Estimates, from a fitted model

Columns: ML-estimated mean atomic volume [Å³/atom]; ML-estimated enthalpy of formation ΔH_f [eV per atom]; ML-estimated highest optical phonon frequency [cm^-1]; ML-estimated Debye temperature Θ_D [K]; ML-estimated rigidity modulus [gigapascals]
Co3S2 = 13.14 -0.41 379 430 61
ErLa₃Na₉Cl₂₁ = 25.6 -2.40 268 240 11.4
HoCuNa₆N₆O₄ = 14.06 -1.04 1384 340 20.4
Li₂ZnSiO₄ = 10.25 -2.63 914 600 51
CaMg₂MoN₄ = 13.80 -0.98 915 510 53
HfSnF₆ = 13.88 -3.34 575 260 26.2
Lu₃W₂Li₃O₁₂ = 11.42 -2.95 840 400 65
Zn0.95Ba0.05S2O6F2 = 13.54 -1.76 1276 310 16.1
La₀.₀₄₅NdSc₀.₈₅₅Sb [I4/mmm] = 27.1 -1.04 214 250 37.2
Y₂Re₃Se₇ = 22.5 -1.01 264 220 30.5
Li₂GeTe₃O₈ = 13.91 -1.55 805 310 27.1
Tb3BS3O3 = 16.59 -2.88 994 340 46.9
Cs₃Ti₃Te₁₁ = 35.8 -0.82 286 140 10.0
N2O7PbZn = 12.82 -0.76 1450 240 14.9
TaLiSe₂O₇ = 13.41 -1.81 953 330 33.5
K3MgH5 [P4/ncc] = 18.43 -0.32 1109 360 13.4
Ba₃Mo₂N₆ = 18.16 -0.87 960 290 34.0
Al₄Fe₂Ge₅O₁₈ = 13.53 -2.40 974 470 40.5
SrLaCdScO₅ = 14.40 -3.13 655 400 59
Ti0.4Si0.6O2 = 11.91 -3.17 1117 670 68
YbFe10V2 = 13.02 -0.06 343 380 69
Cu₄Cl₆O = 19.91 -0.75 675 200 11.0
C₁₆H₄F₆N₂O₂ = 11.10 -0.34 3184 240 5.3
LiTa3Bi4O14 = 13.52 -2.23 905 320 51
H₈C₀.₇₅Ge₂.₂₅SN₃ClO = 12.31 -0.46 2666 280 9.4
MnH₇C₃BrO₇ = 11.27 -1.03 3200 300 11.3
Hf₂CuC₂ = 12.90 -0.75 687 450 118
Ba₂GdIrO₆ = 14.89 -2.61 741 370 62
H₁₈Mg₅O₃₀P₆ = 9.35 -2.04 3487 520 30.1
Cu₂Hg₇P₈I₆ = 26.9 -0.17 403 150 15.4
CaGa₂As₂ = 22.8 -0.74 276 310 41.3
Rb₂PtSe₂ = 29.1 -1.01 214 170 15.2